Calculated results with some random noise added

ferroelectric orthorhombic HfO2, Al-Al pair (Al_Hf–Al_Hf) by approximate DFT-HSE06 (remark: the host may rearrange around Al_Hf–Al_Hf(0)) -> transition level above valence band (0/-2) 1.94 eV